Crystal; Space group; Functional; Formation enthalpy [eV atom⁻¹]
AgCu16Li7; Immm; ML-DFT (r2SCAN); 0.00
TaHf2Ge2; P4/mbm; ML-DFT (r2SCAN); -0.70
V2ZrBaO8; C2/m; ML-DFT (r2SCAN); -3.07
Sn2InNb4B2P3; P-1; ML-DFT (PBEsol); -0.58